Estimates, from a fitted model

# ML-estimated E_g [electronvolts]; ML-estimated bulk modulus [gigapascals]
Tl8.91Rb0.09CeTe6: 0.50 28
ZnSiAg2Te4: 1.60 43
Cd0.2In2.4Ag0.36Li0.04Te4: 0.72 28
Na7TaS6: 2.86 27
Be0.19Zn0.81O: 3.85 150
Cs3DySe3: 2.81 18
Ba2CaSb2: 1.30 29
Cd2GeAg2Se4S: 1.65 44
Sn3C12Br3N2F13: 3.47 10
YTe5Zn2Ga: 1.05 36
orthorhombic CsErCd0.7Zn0.3S3 (Cmcm): 3.16 32
Cs2ZnSe8: 1.90 14
NaNd(AsS3)2: 2.10 34
Sr2Ge0.6Si0.4Se2S2: 2.73 40
Zn0.9Cd0.1Se (P63mc): 2.54 63
CuSn0.5Zr0.5F6: 3.96 25
GaNb0.96Ta0.04O4: 4.24 180
Sn0.98In0.02Se: 0.86 33
Rb6MnS3.99O0.01: 2.46 23
RbLiZrSe3: 1.58 28
Sr2Ni0.13Zn0.87TeO6: 4.10 140
Tb2CdS4: 2.41 73
Ga5AgHg10Te18: 0.70 34
ZrTl2Se3: 0.77 30